Learned estimates of DFT results (not first-principles results):

ML-r2SCAN gives Sr3Ag2Sc2O5S2 in I4/mmm, No. 139 a hole mass (in the ab plane) of 0.76 m_e.

ML-r2SCAN gives Ca5Mg24 in I-43m, No. 217 a rms Fermi velocity of 4.47 ×10⁵ m/s.

ML-r2SCAN predicts that PuRuGa in P-62m, No. 189 has a permittivity at 633 nm (ε2) of 24.9.

ML-r2SCAN gives Yb2CuPt6 in C2/m a cohesive energy with spin-orbit coupling of 5.13 eV/atom.

ML-r2SCAN predicts that Co5ZnB2 in I4/mcm, No. 140 has a sunlight absorbed by an opaque piece of 39.3 %.

ML-r²SCAN+rVV10 gives Pnnm NiSb2(010) on I4/mcm CuAl2(110) a contact potential of 0.23 eV.

ML-r2SCAN predicts that SrCuGe3 in P-1 has a lowest plasmon of 13.8 eV.

ML-r2SCAN predicts that the (100) K2AgBe2F7 surface in P-42_1m, No. 113 has a tensile surface stress averaged over directions of 0.09 N/m.

ML-r²SCAN+rVV10 with HSE06 band edges predicts that P42/ncm AuI(001) on Cmc21 SrBi2Ta2O9(100) has a conduction offset (film less substrate) of 1.30 eV.

ML-r²SCAN+rVV10 and HSE06 gives RbScP2S7 in C2, No. 5 a largest longitudinal g of 93 mV m/N.

ML-r²SCAN+U predicts that Mn4Re3O4F9 in P212121 (at 300 K) has a heat capacity weighted anharmonic linewidth percent of frequency of 3.30.

ML-r2SCAN gives Ta8CuPt3 in C2/m, No. 12 a cohesive energy of 7.41 eV/atom.